NaSmO2 (I-42d) by ML-PBE0 -> electronic permittivity 2.9
InGaP2(110) covered by Zr5Ge3 by ML-DFT-r2SCAN -> interface energy -0.1 J/m²
Mg3Sn2O7 (Cmc21), (110) slab, from the bulk band edges by ML-DFT-r2SCAN -> ionization energy 7.4 eV
NiZn on 4H-SiC(0001) by ML-r2SCAN with HSE06 band edges (remark: this method failed a lab check) -> electron barrier 1.4 eV
KUS3 (Pm-3m), P on S's site by ML-r2SCAN+rVV10 with HSE06 band edges (remark: further charges may be stable) -> transition level above valence band (+1/0) 0.6 eV
Sb2S3(100) [Pnma]/ErAuSn(100) [F-43m] stack by ML-r2SCAN+rVV10 with HSE06 band edges (remark: 4f levels left out) -> valence offset (film less substrate) -1.5 eV
MgInSiN3 (P61) by ML-DFT-r2SCAN -> predicted band gap 2.4 eV
amorphous Hf85Mg12La3 oxide by ML-r2SCAN+rVV10 (remark: a learned potential made the glass) -> Young's modulus 146 GPa
Na3TiO3(NH2) (P-1) by ML-DFT-r2SCAN -> mean electron effective mass 0.6 m_e
ScNiSi on CdTe(110) by ML-r2SCAN with HSE06 band edges (remark: this method failed a lab check) -> electron barrier 0.0 eV
CaAg(010) [Cmcm]/AlGa3N4(010) [Cm] [wurtzite (11-20)] interface by ML-r2SCAN+rVV10 with HSE06 band edges (remark: this method failed a lab check) -> electron barrier 1.4 eV
amorphous SiO2/HfO2 with a mixed-oxide dipole layer (50% Mo, 50% Th) by ML-DFT-r2SCAN (remark: a learned potential made the glass; this method failed a lab check; the HfO2 is largely crystalline) -> threshold shift -0.27 V
CaCN2 (P-1), (1-12) slab, from the bulk band edges by ML-DFT-HSE06 -> ionization energy 5.5 eV
W(110) [Im-3m] grown on Ag2SO4(111) [Fddd] by ML-r2SCAN+rVV10 (remark: this method failed a lab check) -> work of separation 2.0 J/m²
Zn3CuNi2S6 (P212121), Cu_i diffusion, ion charge: 1, path: the easiest by ML-r2SCAN on a learned potential's paths -> migration barrier 0.2 eV
In0.375Ga0.625As/InSb on InAs0.5P0.5(001) by ML-HSE06 + spin-orbit coupling (remark: this method failed a lab check) -> electron barrier from the first layer into the second 0.6 eV
InI(001) [Cmcm]/Si(100) [Fd-3m] stack, lattice match 3 by ML-r2SCAN+rVV10 with HSE06 band edges -> valence offset (film less substrate) -0.1 eV
TaTi3In2W2O17 (C2) by ML-DFT-r2SCAN -> formation energy -2.7 eV/atom
Bi3Ga5O12 (Ia-3d), H_i by an ML model of the study of a defect (r2SCAN, against HSE06's band edges) (remark: further charges may be stable) -> defect's formation energy in mid-gap, under the growth that favours it 1.1 eV
amorphous Ta–Si–La–O (19.9 at.% Ta, 7 at.% Si, 3.7 at.% La and 69.4 at.% O) by ML-DFT-r2SCAN (remark: a learned potential made the glass) -> formation energy -3.0 eV/atom
Sr3MgAs6O18I2 (R3), (0001) slab by ML-r2SCAN+rVV10 -> surface energy 0.2 J/m2
crystalline Hf3ZrC4 on Al2O3 by ML-DFT-r2SCAN (remark: a learned potential made the glass; this method failed a lab check) -> effective work function 4.6 eV
Ru3Ga2Al (Cmmm) by ML-DFT-r2SCAN -> bulk modulus 223 GPa
BaZn (Pnma), (101) slab by ML-RPBE -> adsorption energy of N by RPBE -0.7 eV
CoSi2(111)–ML PtTe2 interface by ML-r2SCAN+rVV10 -> unrelaxed work of separation 0.9 J/m²
BaSnO3/NaSbO3 heterojunction, pseudomorphic on BaSnO3(001) by an ML model of a dielectric-dependent hybrid + spin-orbit coupling (remark: this method failed a lab check) -> hole barrier from the first layer into the second -0.1 eV
1T-TaS2–ML ZrS3 interface by ML-r2SCAN+rVV10 -> unrelaxed work of separation 0.3 J/m²
PbSnO3/Pb0.5Sr0.5SnO3 heterojunction, pseudomorphic on KTa0.5Nb0.5O3(001) by an ML model of a dielectric-dependent hybrid + spin-orbit coupling (remark: this method failed a lab check) -> hole barrier from the first layer into the second 0.0 eV
AlSb0.1875As0.8125/Al0.875In0.125As heterojunction, pseudomorphic on GaAs(001) by ML-HSE06 + spin-orbit coupling (remark: this method failed a lab check) -> hole barrier from the first layer into the second 0.3 eV
BeSiSbP (Cc) by ML-r2SCAN and r2SCAN+rVV10 -> electronic permittivity 11
MgZn3CoO6 (C2) by ML-r2SCAN+U -> bulk modulus 162 GPa
MnCuAuZn (P4/mmm) by ML-DFT-r2SCAN -> shear modulus 34 GPa